formula  space group  functional  remark  result
monoclinic RbSbO<sub>3</sub>  No. 9  ML-DFT (r2SCAN)  -  total (electronic + ionic) dielectric constant 10
amorphous Si<sub>27.5</sub>Y<sub>9.8</sub>Al<sub>2</sub>O<sub>37.1</sub>N<sub>23.7</sub>  -  an ML model of a learned potential  -  mass density (ρ) 3.4 g/cm³
orthorhombic CuPd<sub>2</sub>La(0 0 1) slab  No. 71  ML-DFT (r2SCAN)  -  workfunction 2.8 eV
cubic HfN (100) on a monoclinic BaBiO<sub>3</sub> (001) substrate  -  ML-r²SCAN+rVV10  this method failed a lab check  separation work 3.2 J m-2